These calculated values have been blurred a little, so none is exact.

Approximate LDA (Quantum ESPRESSO, on a learned potential's structure) segregation energy normalized by the number of defects for the Cu Σ3(111) grain boundary (structure 2, 6-fold supercell) with C at interstitial site 1: about -0.07 eV.
The approximate r2SCAN number for the segregation energy normalized by the number of defects of a (10-12) GB in ruthenium decorated with C in void 2, in a supercell 2 times the size of the base cell is about -1.21 eV.
The segregation energy normalized by the number of defects for a Σ5 twist (100) grain boundary in Cu with S in hole 2 and S in hole 3 and C for its roomy atom and its tight atom taken out, according to approximate r²SCAN (VASP, on a learned potential's structure, cutoff ev: 450, mesh ang: 32), is -0.40 eV.
In this work, the segregation energy normalized by the number of defects for a Σ3(111) grain boundary in Mo with O for its roomy atom, in a 2-fold cell at the approximate r²SCAN (Ansatz, on a learned potential's structure, coarse mesh) level is -2.09 eV.
If approximate LDA (VASP, on a learned potential's structure, mesh ang: 32) is used for a Σ5(310) grain boundary in Mo with C for its tight atom, the resulting segregation energy normalized by the number of defects is about -2.79 eV.
Q: What is the approximate r²SCAN (VASP, on a learned potential's structure, cutoff ev: 450, mesh ang: 32) segregation energy normalized by the number of defects for a Σ5 twist (100) grain boundary in Cu with S in hole 2 and S in hole 3 and C for its roomy atom and its tight atom taken out? A: -0.1 eV.
Approximate r2SCAN | a Σ5(310) grain boundary in Mo with S at interstitial site 1 and substitutional C at the tight site | segregation energy normalized by the number of defects | -1.51 eV
Approximate HSE06 (Ansatz, on a learned potential's structure, mesh ang: 24) predicts the segregation energy normalized by the number of defects for a Σ = 7 (123) boundary in Rh with O inserted into interstice 2 to be about -0.45 eV.
In the approximate LDA (Quantum ESPRESSO, on a learned potential's structure, mesh ang: 40) description of a Σ3 twist (110) grain boundary in Mo with O in hole 1, the segregation energy normalized by the number of defects is -1.33 eV.
The approximate LDA (VASP, mesh ang: 32) data give the segregation energy normalized by the number of defects for a Σ19(331) grain boundary in Co with N at interstitial site 1 (2× supercell) as -0.13 eV.
The predicted segregation energy normalized by the number of defects for the Ir Σ5(210) GB with S substituting for Ir at the expanded site, using approximate r2SCAN, is -2.00 eV.
We report the approximate r2SCAN segregation energy normalized by the number of defects for the Ru (11-24) GB with V_Ru (tight site) as -2.29 eV.
In the case of the Cu Σ5(310) grain boundary with S at interstitial site 1, the segregation energy normalized by the number of defects from approximate r²SCAN (VASP, on a learned potential's structure, mesh ang: 32) is about -0.8 eV.
Question: For a (10-11) grain boundary in Ru with O in hole 2, what is the segregation energy normalized by the number of defects in approximate r²SCAN (Ansatz, on a learned potential's structure, mesh ang: 32)? Answer: -1.74 eV.
What does approximate r2SCAN give for the segregation energy normalized by the number of defects of the O-doped Ru (10-14) GB (interstitial site 1)? about -2.67 eV.
The approximate r²SCAN (VASP, on a learned potential's structure, cutoff ev: 450, mesh ang: 32, semicore: True) data give the segregation energy normalized by the number of defects for a Σ13(510) grain boundary in tungsten with silicon segregated to interstitial site 3 as about 0.25 eV.
